Machine-learning estimates, not calculations

{"formula": "zircon-type ZrSiO4", "case": "defect pair of substitutional chlorine on the oxygen site and substitutional yttrium on the zirconium site", "xc": "estimated HSE06", "pairing energy (neutral defects, positive if bound) [eV]": 6.14}
{"formula": "monoclinic HfO2", "sg": "P21/c", "case": "Y on Hf's site next to interstitial N", "xc": "estimated HSE06", "pairing energy ((Y_Hf-N_i)¹⁻ formed from Y_Hf¹⁻ + N_i⁰, positive if bound) [eV]": 0.25}
{"formula": "cubic AlAs", "case": "defect pair of the aluminum vacancy and interstitial hydrogen", "xc": "ML-predicted HSE06", "pairing energy ((V_Al-H_i)⁰ formed from V_Al¹⁻ + H_i¹⁺, positive if bound) [eV]": 1.79}
{"formula": "wurtzite GaN", "sg": "P63mc", "case": "Fe on Ga's site next to interstitial Co", "xc": "ML-HSE06", "pairing energy ((Fe_Ga-Co_i)²⁺ formed from Fe_Ga⁰ + Co_i²⁺, positive if bound) [eV]": 0.37}